Rough figures, taken from calculations and perturbed at random.

Our approximate r2SCAN+rVV10 with HSE06 band edges estimate of the valence-band edge of ZrSeS above that of MoSi₂N₄ for MoSi2N4 on ZrSeS (remark: this method failed a lab check: barrier for holes) is about -0.38 eV.
When 1L-MoSTe/1L-WTeSe (remark: this method failed a lab check: barrier for holes) is treated with approximate r2SCAN+rVV10 with HSE06 band edges, the valence-band edge of WTeSe above that of MoSTe is about -0.72 eV.
At the approximate r2SCAN+rVV10 with HSE06 band edges level, the valence-band edge of Bi₂Te₂S above that of In₂Se₃-oct for 1L-In2Se3-oct/1L-Bi₂Te₂S (remark: this method failed a lab check: barrier for holes) is 1.13 eV.
The entry for In in place of Ge or Si at the interface of Ge on Si(111) (1.95×10¹⁴ per cm²) records the approximate DFT (r2SCAN) impurity energy in bulk germanium relative to bulk silicon as about -0.50 eV.
We consider a defect pair of a zinc atom occupying a copper lattice site and a chlorine atom occupying an oxygen lattice site (Zn_Cu–Cl_O) in cuprite (Cu₂O) (remark: the host may rearrange around Cl_O–Zn_Cu(-2); the host may rearrange around Cl_O(-1)), for which the approximate DFT (r2SCAN) binding energy of the complex (positive = bound) for (Cl_O–Zn_Cu)′′ formed from Cl_O′ + Zn_Cu′ is about 0.9 eV.
Density functional theory with approximate DFT (r2SCAN) puts the GB segregation free energy for rhodium in copper at 750 K at about -0.2 eV.
When a defect pair of a germanium substitutional and an arsenic substitutional (Ge_Si–As_Si) in diamond cubic Si (Fd3̄m) is treated with approximate DFT (r2SCAN), the minimum energy found with respect to the nearest pair for charge +1 and defect–defect distance 5.45 Å is about -0.04 eV.
The approximate hybrid DFT (HSE06) binding energy of the complex (positive = bound) for neutral defects for a defect pair of a manganese atom occupying a gallium lattice site and a lithium atom occupying a gallium lattice site (Mn_Ga–Li_Ga) in wurtzite GaN (P6₃mc) is about 1.23 eV.
